compound & method & remark & estimated Tauc gap [eV] \\
\hline
a-SiLuO$_x$ (Si:Lu = 53:47) & ML-r²SCAN with HSE06's shift & a learned potential made the glass; this method failed a lab check & 6.13 \\
amorphous Ge36Sb9Se55 & ML-r²SCAN with HSE06's shift & a learned potential made the glass; this method failed a lab check & 1.10 \\
a-ZrPbBiO$_x$ (Zr:Pb:Bi = 45:37:18) & ML-r²SCAN with HSE06's shift & a learned potential made the glass; this method failed a lab check & 3.20 \\
a-TaBaO$_x$ (Ta:Ba = 68:32) & ML-r²SCAN with HSE06's shift & a learned potential made the glass; this method failed a lab check & 5.00 \\